Estimated by a model fitted to DFT

We ran estimated HSE06 on H on Si's site next to N on C's site in 4H-SiC (P63mc) and found that its binding energy (positive if bound) for EF = Ev + Eg/2 is 1.88 eV.
When a pair made of tungsten substituting for hafnium and tungsten substituting for hafnium (WHf–WHf) in baddeleyite-type hafnium oxide is calculated with estimated HSE06, the binding energy (positive if bound) for (W_Hf–W_Hf)[4+] formed from W_Hf[2+] + W_Hf[2+] is -0.59 eV.